Estimates from a network trained on simulations for known or invented materials

When amorphous Se-Si-Ge (21 at.% Si and 3 at.% Ge, balance Se) is calculated with ML-r²SCAN+rVV10 (remark: a learned potential made the glass), the E_form is -0.26 eV per atom.

When amorphous Si₀.₆₄₉N₀.₃₅₁:H (3 at.% H, ρ = 2.609 g/cm³) is calculated with ML-r²SCAN+rVV10 (remark: a learned potential made the glass), the E_form is -0.47 eV per atom.

When amorphous B50P39Zr11 oxide is calculated with ML-r²SCAN+rVV10 (remark: a learned potential made the glass), the E_form is -2.58 eV per atom.

We ran ML-r²SCAN+rVV10 on amorphous Hf-Nb-Si-O (cation ratio Hf:Nb:Si = 43:29:28) (remark: a learned potential made the glass) and found that its E_form is -3.23 eV per atom.

When amorphous Zn-Te-Al-Ga-O (cation ratio Zn:Te:Al:Ga = 56:33:7:4) is calculated with ML-r²SCAN+rVV10 (remark: a learned potential made the glass), the E_form is -1.59 eV per atom.

We ran ML-r²SCAN+rVV10 on amorphous Mg32Si24Al24B20 oxide (remark: a learned potential made the glass) and found that its E_form is -2.95 eV per atom.

When amorphous H-B-Si-Fe (17 at.% B, 15 at.% Si and 14 at.% Fe, balance H, ρ = 2.170 g/cm³) is calculated with ML-r²SCAN+rVV10 (remark: a learned potential made the glass), the E_form is 0.09 eV per atom.

When amorphous Si67C33 at 2.487 g/cm³ is calculated with ML-r²SCAN+rVV10 (remark: a learned potential made the glass), the E_form is 0.27 eV per atom.